Note: every value here is a machine-learned estimate of the named method's result; none was calculated or measured. Some random noise has been added.

The table lists the ML-predicted HSE06 pairing energy for neutral pair from neutral constituents (isolated defects minus complex) for an interstitial C atom neighboring an interstitial Hf atom in α-OSn (#129) as 1.2 eV.
According to ML-predicted r2SCAN, the relaxed adhesion energy (work per area to split the interface, minimized over which surface keeps the impurity) for Ti₂N(101) (anti-rutile type) coated with Bi(0001), with Cl impurities at 4.4e14 cm⁻² at the boundary (remark: not checked against measurements) equals about 0.1 J m⁻².
[ML-predicted HSE06] The pair binding strength (energy by which the neutral pair lies below its separate neutral constituents) for an added Mn atom on top of the layer and Se at a site normally held by S on neighbouring sites in 1L-MoS₂ is about 0.8 eV.
Method: ML-predicted HSE06; property: E_b (positive means attraction) for neutral defects; structure: Cl on Ge's site next to P on Ge's site in diamond-cubic Ge (Fd-3m); value: 1.2 eV.
Turning to Sn occupying one Si site at an interface site in the CuSe₂ (relaxed from COD 4105298)/Si(001) stack (remark: an idealized interface), the ML-predicted r2SCAN interfacial segregation energy (energy at the preferred interface site, taking the semiconductor interior as zero) amounts to -0.8 eV.
With the ML-predicted r2SCAN functional, the film-substrate work of separation (including relaxation, with the impurity remaining on the surface where it is more stable) for an interface holding 1.4e15 atoms/cm² of N between TiN(001) and CoSi(110) (FeSi type) (remark: not checked against measurements) works out to 0.18 J m⁻².
ML-predicted r2SCAN predicts the best-site segregation energy for a single Al interstitial placed at the Hf₂Si (CuAl2 type)-on-SiGe(001) interface (remark: an idealized interface) to be -2.8 eV.
Applied to a vacancy whose nearest neighbours include one In in diamond cubic silicon after capturing one Cu atom in an interstitial position, ML-predicted HSE06 gives the interstitial detachment energy (cost of moving the added interstitial far from the cluster, all species neutral) as about 3.0 eV.
Question: For the Ag(111)/B-terminated TaB₂(0001) (aluminium diboride type) junction incorporating Ti at 3.5 atoms per nm² (remark: not checked against measurements), what is the relaxed separation work (lower of the values for leaving the impurity on the film or on the substrate) in ML-predicted r2SCAN? Answer: 2.2 J m⁻².
The ML-predicted r2SCAN relaxed interfacial work of separation for a layer of Pb(001) on a substrate of NiSi(111) (MnP type) with N at an areal density of 10.6 nm^-2 sandwiched between them (remark: not checked against measurements) is 0.4 J m⁻².
Next is the C_Ge substitutional defect at the Ge(111) face beneath a layer of BaSi (remark: an idealized interface), where ML-predicted r2SCAN puts the interfacial segregation energy (energy at the preferred interface site, taking the semiconductor interior as zero) at about -0.4 eV.
We report the ML-predicted r2SCAN segregation energy per atom (most stable interface position minus a position inside the semiconductor) for N substituting for Si in the interfacial region of YRh₂/Si(001) (remark: an idealized interface) as -2.9 eV.
Question: For Cu_i-H_Ge in germanium, what is the binding energy (positive if they attract) (between neutral defects) in ML-predicted HSE06? Answer: 2.1 eV.
Question: For a single Sn atom replacing Si at the buried interface of amorphous ZrO₁.₇₁N₀.₁₉-covered SiGe₃(001) (remark: an idealized interface; a learned potential made the glass), what is the segregation energy (best interface site versus semiconductor bulk, negative values favour pile-up) in ML-predicted r2SCAN? Answer: 0.1 eV.
The ML-predicted HSE06 result for the binding energy Eb for neutral pair from neutral constituents (positive means attraction) of interstitial Sc next to interstitial W in zinc-blende GaP (F-43m) is 0.5 eV.
Applied to the Bi(0001)/CoSi₂(110) (fluorite type) interface with 6.7 atoms/nm² of S (remark: not checked against measurements), ML-predicted r2SCAN gives the interfacial work of separation (both surfaces relaxed, impurity retained by the one that binds it more strongly) as 0.2 J m⁻².
When the niobium–silicon complex (Nb_i–Si_Ge) in diamond-cubic Ge is treated with ML-predicted HSE06, the E_bind (neutral pair from neutral constituents, isolated defects minus complex) is about 0.32 eV.
Within the ML-predicted r2SCAN approximation, the segregation energy (best interface site versus semiconductor bulk, negative values favour pile-up) for a substitutional Te atom at the interface between amorphous SiO₁.₂₂N₀.₅₂ and Si(001) (remark: an idealized interface; a learned potential made the glass) takes the value about -0.7 eV.
